Values estimated by a neural network for possibly hypothetical materials (not calculations):

We ran ML-r²SCAN on Dy₃SbO₃ (space group #12) and found that its absolute infrared intensity of the most intense band is 1761 km/mol.
We ran ML-r²SCAN on Fr2SiF6 (space group Fm-3m) and found that its absolute infrared intensity of the most intense band is 1686 km/mol.
When Sc3AlN4 (space group Cm) is calculated with ML-r²SCAN, the absolute infrared intensity of the most intense band is 2369 km/mol.
We ran ML-r²SCAN on Ba₄Hf₃O₁₀ (space group #139) and found that its absolute infrared intensity of the most intense band is 4882 km/mol.